The (111) surface of Ti2NbB5 [Pmma, no. 51] was studied in ML-DFT-r2SCAN, where its work function φ equals 4.22 eV.
a ScB2 contact on CdZnTe2(001) was studied in ML-r2SCAN with HSE06 band edges (remark: this method failed a lab check), where its n-type Schottky barrier height equals 0.62 eV.
a WNi4 contact on ZnO(000-1) was studied in ML-DFT-r2SCAN, where its specific interface energy γ_i equals 2.05 J m⁻².
Within ML-DFT-r2SCAN, Ca3LaGa6Pd2 [Cm, no. 8] is found to have an E_form of -0.70 eV/atom.
Within ML-DFT-r2SCAN, amorphous Ta2O5-CaO (molar ratio 62.6:37.4) (remark: a learned potential made the glass) is found to have an ε_s of 17.3.
Al4Ti3O12 [C2/m] was studied in ML-DFT-r2SCAN, where its bulk elastic modulus equals 199 GPa.
KCe2B3N6 [C2/c, no. 15] was studied in ML-DFT-PBEsol, where its E_form equals -1.23 eV/atom.
Within ML-r2SCAN+rVV10, the (10-10) surface of Ba3GeN [P63/mmc, no. 194] is found to have a work function φ of 2.59 eV.